Estimated by a model fitted to DFT

{"compound": "monoclinic ZrO2", "space_group": "P21/c", "system": "F on O's site next to interstitial Mn", "method": "ML-estimated HSE06", "remark": "shallow levels aren't counted", "thermodynamic +2/+1 level above the valence band [eV]": 3.24}
{"compound": "zinc-blende GaAs", "space_group": "F-43m", "system": "Mg on Ga's site next to Mg on Ga's site", "method": "estimated HSE06", "remark": "shallow levels aren't counted", "ε(-1/-2) − E_V [eV]": 0.27}
{"compound": "wurtzite GaN", "system": "As on N's site next to Nb on Ga's site", "method": "ML-estimated HSE06", "remark": "shallow levels aren't counted", "thermodynamic +1/0 level above the valence band [eV]": 2.59}
{"compound": "c-Si", "system": "1NN complex of a single Cr interstitial with an interstitial F atom", "method": "estimated HSE06", "remark": "shallow levels aren't counted", "transition level above valence band (+2/0) [eV]": 0.24}